# Properties predicted by machine learning for materials that may not exist

We ran ML-DFT (r2SCAN) on Ag2CuRuF8 in P-1 and found that its bulk modulus B<sub>0</sub> is 40.1 GPa. When MgPd<sub>4</sub>La<sub>2</sub>Te<sub>3</sub> in Fdd2 is calculated with ML-DFT (r2SCAN), the bulk modulus B<sub>0</sub> is 77 GPa. When Rh<sub>2</sub>BaSi<sub>4</sub>S<sub>6</sub> in Pbca is calculated with ML-r²SCAN+rVV10, the bulk modulus B<sub>0</sub> is 88 GPa. When PaCa<sub>2</sub>N<sub>3</sub> in C2/c is calculated with ML-DFT (r2SCAN), the bulk modulus B<sub>0</sub> is 123 GPa. When Ca(GaH4)2 in P42/m is calculated with ML-DFT (r2SCAN), the bulk modulus B<sub>0</sub> is 20.0 GPa. We ran ML-r²SCAN+U on V<sub>2</sub>Mn<sub>3</sub>Co<sub>3</sub>O<sub>16</sub> in P1 and found that its bulk modulus B<sub>0</sub> is 113 GPa. When Rh<sub>5</sub>Ni<sub>7</sub>Ga<sub>2</sub>InHfY<sub>2</sub> in P4/mbm is calculated with ML-DFT (r2SCAN), the bulk modulus B<sub>0</sub> is 174 GPa. We ran ML-DFT (r2SCAN) on SrBa<sub>2</sub>O<sub>3</sub> in P-3m1 and found that its bulk modulus B<sub>0</sub> is 80 GPa. When β-gallium dibromide is calculated with ML-r²SCAN+rVV10, the bulk modulus B<sub>0</sub> is 12.3 GPa. We ran ML-r²SCAN+U+rVV10 on Ta<sub>2</sub>TiSn<sub>2</sub>TeO<sub>14</sub> in P4/mmm and found that its bulk modulus B<sub>0</sub> is 214 GPa. When ZnPt<sub>2</sub>CuNiV<sub>3</sub> in P4mm is calculated with ML-DFT (r2SCAN), the bulk modulus B<sub>0</sub> is 190 GPa. We ran ML-DFT (r2SCAN) on Pd<sub>16</sub>In<sub>8</sub>YPr<sub>7</sub> in Fm-3m and found that its bulk modulus B<sub>0</sub> is 100 GPa. We ran ML-r²SCAN+rVV10 on Fr5InTe4 in C2 and found that its bulk modulus B<sub>0</sub> is 11.2 GPa. When Au<sub>2</sub>RhNiFe in P2 is calculated with ML-DFT (r2SCAN), the bulk modulus B<sub>0</sub> is 179 GPa. We ran ML-DFT (r2SCAN) on Cu4SnSb3Se8 in Cm and found that its bulk modulus B<sub>0</sub> is 46.7 GPa. We ran ML-DFT (r2SCAN) on Y4O(NO3)(OH)9 in P21 and found that its bulk modulus B<sub>0</sub> is 66 GPa.